Machine-learning estimates (not simulated directly)

1. triclinic NdY2AgSe3S2 (P-1): ML-HSE electronic permittivity 6.76
2. monoclinic CaRhFeMnO6 (Pc): ML-HSE electronic permittivity 7.89